Compound	Symmetry	System	Theory	Result
FeAsO3	P-1	-	ML-r2SCAN+rVV10	G 21.2 GPa
DyAuSi	P-62m	-	ML-DFT (r2SCAN)	room-temperature resistivity 62 micro-ohm cm
rhombohedral Ti₂CO(10-14)	R-3m, rhombohedral	-	ML-DFT (r2SCAN)	workfunction 2.82 eV
Nb2Cu3Pd3	Fmmm	(112) surface	ML-DFT (r2SCAN)	surface energy σ 1.83 J m⁻²